Surrogate-model predictions

ML-r2SCAN+rVV10 gives the TbHg(100)/ZrS2(0001) interface (remark: this method failed a lab check: work of separation) a work of interfacial separation of 2.6 J m-2.
ML-r2SCAN+rVV10 gives the Ti5Se4(110)/ThCl4(101) interface (remark: this method failed a lab check: work of separation) a work of interfacial separation of 0.6 J m-2.
ML-r2SCAN+rVV10 predicts that the LaCu2(10-11)/Lu(10-10) interface has a work of interfacial separation of 2.5 J m-2.
ML-r2SCAN+rVV10 gives the PtAl(111)/cubic C(111) interface (remark: this method failed a lab check: work of separation) a work of interfacial separation of 3.9 J m-2.